Throughout this document, values are a machine-learned model's estimates of what the named functional would produce, not calculations or measurements. Some random noise has been added.

We report the ML-predicted HSE06 binding energy (drop in energy from two distant neutral defects to one neutral pair) for the Li-on-Ge substitution immediately neighbouring substitutional Cr in germanium as 0.94 eV.
For the defect-pair binding energy (all species neutral, positive for attraction) of an interstitial Mo atom as a nearest neighbour of one Au atom in an interstitial position in CdTe, ML-predicted HSE06 yields 1.3 eV.
The table lists the ML-predicted HSE06 pair binding energy for the Ca-on-Ge substitution directly beside a single Pt atom replacing Si in SiGe (remark: all defects neutral) as 1.68 eV.
For the defect-pair binding energy of the first-neighbour pair formed by the As_Ge substitutional defect and a vacancy on the Ge sublattice in SiGe (remark: all defects neutral), ML-predicted HSE06 yields 1.5 eV.
For the N_Ge substitutional defect sitting between the La3Se4 film and the Ge(001) surface (remark: an idealized interface), the segregation energy per atom (most stable interface position minus a position inside the semiconductor) at the ML-predicted r2SCAN level of theory is -2.38 eV.
We consider Li at an interstitial site at the plane of contact between Ti3Sb and Si(001) (remark: an idealized interface), for which the ML-predicted r2SCAN segregation energy is -0.5 eV.
With exchange and correlation described by ML-predicted r2SCAN, the dopant segregation energy for the Au interstitial at the boundary between Si(001) and a film of Mo3Ge (A15) (remark: an idealized interface) is -2.7 eV.
ML-predicted r2SCAN | a substitutional Te atom placed at the YRh2-on-Si(001) interface (remark: an idealized interface) | solute segregation energy (energy with the dopant at its preferred interface site less that with it in the semiconductor) | -1.9 eV
Applied to As on the Si sublattice at the interface of Si(111) with an overlayer of Sc5Si3 (remark: an idealized interface), ML-predicted r2SCAN gives the segregation energy (negative when the best interface site is more stable than a site inside the semiconductor) as -1.7 eV.
Note on a defect pair in Si with an interstitial vanadium atom next to Co at an interstitial site: neutral-pair binding energy (positive when the pair is more stable than its separate neutral parts) with ML-predicted HSE06 is 1.0 eV.
As for WB(112) (α-MoB structure) covered first with an amount of Cl equivalent to 0.19 ML and then with Ag(111) (remark: this method has passed no lab check, and failed one on pairs that react), the interfacial work of separation (both surfaces relaxed, impurity retained by the one that binds it more strongly) with ML-predicted r2SCAN+rVV10 comes out at 1.11 J/m².
